## TiAl(101) (P4/mmm) contact on SrCuAs(10$\bar{1}$0) (P6$_{3}$/mmc)
ML-r2SCAN+rVV10 with HSE06 band edges results
remark: this method failed a lab check
hole barrier: -0.02 eV

## TiH$_{2}$(101) (I4/mmm) contact on Cu$_{2}$O(111) (Pn$\bar{3}$m)
ML-r2SCAN+rVV10 with HSE06 band edges results
remark: this method failed a lab check
hole barrier: 1.20 eV

## HfW$_{2}$(111) (Fd$\bar{3}$m) contact on CaMgC$_{2}$O$_{6}$(10$\bar{1}$4) (R$\bar{3}$)
ML-r2SCAN+rVV10 with HSE06 band edges results
remark: this method failed a lab check
hole barrier: 4.95 eV

## TaAs$_{2}$(100) (C2/m) contact on Ca$_{4}$Al$_{6}$O$_{13}$(100) (I$\bar{4}$3m)
ML-r2SCAN+rVV10 with HSE06 band edges results
remark: this method failed a lab check
hole barrier: 3.35 eV

## HoRh(110) (Pm$\bar{3}$m) contact on BaSe(100) (Fm$\bar{3}$m)
ML-r2SCAN+rVV10 with HSE06 band edges results
remark: this method failed a lab check; 4f levels left out
hole barrier: 2.40 eV

## Co$_{2}$Si(001) (Pnma) contact on Ga$_{2}$S$_{3}$(010) (Cc)
ML-r2SCAN+rVV10 with HSE06 band edges results
remark: this method failed a lab check
hole barrier: 1.55 eV

## Ni$_{2}$B(110) (I4/mcm) contact on ZnO(10$\bar{1}$0) (P6$_{3}$mc)
ML-r2SCAN+rVV10 with HSE06 band edges results
remark: this method failed a lab check
hole barrier: 2.34 eV

## TiC(100) (Fm$\bar{3}$m) contact on La$_{2}$Hf$_{2}$O$_{7}$(110) (Fd$\bar{3}$m)
ML-r2SCAN+rVV10 with HSE06 band edges results
remark: this method failed a lab check
hole barrier: 3.14 eV